These calculated values have been blurred a little, so none is exact.

Density functional theory with approximate HSE06 puts the metastable donor level (+1/0) below E_c for a F–Hf defect pair (FO–HfSi) in alpha-quartz silica (P3221, No. 154) at about 1.9 eV.
The approximate HSE06 functional places the binding energy of the complex for neutral pair from neutral constituents (positive = bound) for an In–Si defect pair (InZn–SiZn) in wurtzite zinc oxide (P63mc, No. 186) at -0.71 eV.
The double donor level (+2/+1) above E_v that approximate r2SCAN assigns to an In–N defect pair (In_Ga–N_i) in wurtzite gallium nitride is about -0.03 eV.
Result for a Pbcn Rh2O3(100)/Cmc21 Zn2PN3(100) heterostructure, approximate r2SCAN+rVV10 with HSE06 band edges level, CBM of Rh2O3 relative to Zn2PN3: -0.27 eV.
With approximate HSE06, the binding energy of the complex for neutral pair from neutral constituents (positive = bound) for a Lu–N defect pair (LuHf–NO) in baddeleyite-type hafnia is about 1.86 eV.
What does approximate r2SCAN+rVV10 with HSE06 band edges give for the VBM of CaZn2P2 relative to BaTiO3 of a P-3m1 CaZn2P2(0001)/Amm2 BaTiO3(100) heterostructure? about 2.8 eV.
In the case of Si on Al's site next to Sr on La's site in rhombohedral LaAlO3 (R-3c), the binding energy of the complex for (Si_Al-Sr_La)^{×} from Si_Al^{•} + Sr_La′ (positive = bound) from approximate r2SCAN is about 0.2 eV.
According to approximate HSE06, the binding energy of the complex for E_F at the VBM (positive = bound) for Y on Al's site next to interstitial H in wurtzite AlN (P63mc) equals 0.5 eV.
Method: approximate r2SCAN; property: migration barrier for 3D percolation; structure: the C–vacancy pair moving on the Si sublattice in diamond-cubic silicon (q = -1, unpaired electrons: 1); value: 2.7 eV.
Within approximate HSE06, the partition energy in In0.5Al0.5P relative to In0.5Ga0.5P for Bi substituting for P at the In0.5Al0.5P/In0.5Ga0.5P(001) heterointerface (at a coverage of 1.55 × 10¹⁴ atoms cm⁻²) comes to about 0.13 eV.
